Rough figures, taken from calculations and perturbed at random

approximate HSE06 predicts that N substituting for O in the first coordination shell of one H atom in an interstitial position in monoclinic HfO2 (remark: the host may rearrange around N_O–H_i(+5); N_O–H_i(+5) may not be converged) has a transition level above valence band (+5/+2) of 0.92 eV. approximate HSE06 predicts that a vacancy left by a missing O atom in the first coordination shell of a vacancy on the Sr sublattice in tetragonal SrTiO3 (remark: sensitive to the host's soft mode; the perfect host can distort, which the reference lacks; the host may rearrange around v_O–v_Sr(+2); the host may rearrange around v_Sr(0)) has a reaction energy gain for v_O(+2) + v_Sr(0) → v_O–v_Sr(+2) of 0.3 eV. approximate HSE06 predicts that an O interstitial in crystalline InGaZnO4, with Ga and Zn ordered in rows has a +1/0 ionization level above the VBM of 0.85 eV. approximate HSE06 predicts that Mg on the Hf sublattice with the Si-on-Hf substitution as its nearest neighbour in Hf0.5Zr0.5O2 in hafnia's polar orthorhombic form, with Hf and Zr in alternate (001) planes (remark: the host may rearrange around Mg_Hf–Si_Hf(0)) has a fixed-charge binding energy (q = 0) of 1.98 eV. approximate r2SCAN gives the 0 state of vacancy-mediated Se_Te (V_Te partner) in ZnTe (zinc-blende) a kinetic barrier to long-range diffusion (in all three dimensions) of 1.77 eV. approximate HSE06 predicts that an empty As lattice site and a single Ga atom replacing As side by side in ZB GaAs (remark: Ga_As–v_As can rearrange into a lower defect; v_As can rearrange into a lower defect) has an energy lowering upon pairing, Ga_As(0) + v_As(+1) → Ga_As–v_As(+1) of 0.53 eV. approximate HSE06 gives a Ga atom occupying a Sn site next to an O vacancy in rutile SnO2 (space group P42/mnm) a pair binding energy for a Fermi level at the valence band's top of 0.42 eV. approximate HSE06 predicts that Ge in place of one Y atom beside F in place of one O atom in cubic Y2O3 (remark: some electrons of F_O–Ge_Y(-4) may be the host's own; the host may rearrange around F_O–Ge_Y(-4)) has a -2/-4 charge-state transition energy above the VBM of 5.5 eV. approximate HSE06 gives Ta on Mo's site next to a vacancy of Mo in 2H-MoS2 (space group P63/mmc) a -1/-2 ionization level above the VBM of 0.86 eV. approximate HSE06 gives the Ga_Al-Li_Al complex in wurtzite AlN a complex binding energy, Ga_Al(0) + Li_Al(-1) → Ga_Al–Li_Al(-1) of -0.8 eV. approximate r2SCAN gives Al atom at an interstitial site in the +3 charge state in SiC (3C) a kinetic barrier to long-range diffusion (in all three dimensions) of 2.64 eV. approximate r2SCAN gives interstitial Pt atoms in the 0 charge state in wurtzite ZnO a migration barrier (within the (0 0 1) plane) of 1.14 eV. approximate HSE06 predicts that the 1NN complex of a single Ni interstitial with the Sn-on-Si substitution in silicon (remark: Sn_Si–Ni_i(0) is lower with its parts further apart) has a binding energy (positive if they attract) (between neutral defects) of -0.24 eV. approximate HSE06 gives substitutional N on the Ge site paired with B at a site normally held by Ge at nearest-neighbour distance in germanium a binding energy associated with B_Ge(-1) + N_Ge(-1) + 2 e⁻ → B_Ge–N_Ge(-4) of -0.82 eV. approximate HSE06 gives the Li_Ga-Li_Ga pair in β-Ga2O3 (remark: Li_Ga–Li_Ga(-4) may not be converged) a transition level above valence band (-3/-4) of 2.79 eV. approximate HSE06 gives Ga substituting for Si directly beside a single Al atom replacing Si in α-quartz SiO2 (remark: the host may rearrange around Al_Si–Ga_Si(+1)) a thermodynamic charge transition level (+1/0) from the valence band of 0.62 eV.